Neural-network predictions for real and hypothetical materials (not first-principles results)

Compound, Theory, Free energy of solute segregation to grain boundaries [eV]
Te in Cu at 750 K, ML-r2SCAN meta-GGA, -0.92